| formula | space group | theory | effective mass of electrons [m₀] |
|---|---|---|---|
| orthorhombic CrYO3 | - | ML-r2SCAN meta-GGA | 1.4 |
| Ca4PrCu4As3O2 | P2/c | ML-r²SCAN, without spin-orbit coupling, over all directions | 0.4 |
| ZnGa2P2S | Cmc21 | ML-r²SCAN, without spin-orbit coupling, over all directions | 0.4 |
| Pr2Ti3O8F2 | Pbcn | ML-r2SCAN meta-GGA | 5 |
| Sc2BeMgO5 | Pbam, orthorhombic | ML-r2SCAN meta-GGA | 1.2 |
| TiZr3Pb4O12 | P-3m1, trigonal | ML-r²SCAN+rVV10 | 1.2 |
| TaNS | R-3m, rhombohedral | ML-r²SCAN+rVV10 | 0.6 |
| Sr2CaBO4F | R-3 | ML-r2SCAN meta-GGA | 0.5 |